Within ML-r2SCAN+rVV10, KNaPuSeTe2 in Cmcm, #63 is found to have a distance to the next valence band of 0.04 eV.